Estimated by a model fitted to DFT

When a film of dirhodium phosphide (110) (Fm-3m) on manganese(II) fluoride (110) (P4<sub>2</sub>/mnm) is calculated with surrogate r2SCAN+rVV10 (remark: this method failed a lab check: work of separation), the work of separation is 0.61 J/m².
When a film of Mo<sub>3</sub>Al<sub>2</sub>C(100) (P4<sub>1</sub>32) on HgCdO<sub>2</sub>(11-1) (C2/m) is calculated with surrogate r2SCAN+rVV10 (remark: this method failed a lab check: work of separation), the work of separation is 3.02 J/m².
When Fm-3m Ir(111) on P63/mmc ZrNi3(10-11) is calculated with surrogate r2SCAN+rVV10, the work of separation is 4.84 J/m².
When a film of palladium silicide (10-10) (P-62m) on scandium monosilicide (111) (Cmcm) is calculated with surrogate r2SCAN+rVV10, the work of separation is 2.89 J/m².
We ran surrogate r2SCAN+rVV10 on a film of hafnium dihydride (112) (I4/mmm) on Pd<sub>5</sub>B<sub>2</sub>(100) (C2/c) and found that its work of separation is 3.64 J/m².
We ran surrogate r2SCAN+rVV10 on a film of tantalum hemicarbide (01-11) (P-3m1) on dititanium nitride (210) (P4<sub>2</sub>/mnm) and found that its work of separation is 5.14 J/m².
When C2/c NdB3O6(10-1) on R-3m NaLuS2(10-14) is calculated with surrogate r2SCAN+rVV10, the work of separation is 0.68 J/m².
When Cu(001) on MoB2(10−14) (rhombohedral MoB2 structure) is calculated with surrogate r2SCAN+rVV10 (remark: this method has passed no lab check, and failed one on pairs that react), the work of separation is 3.19 J/m².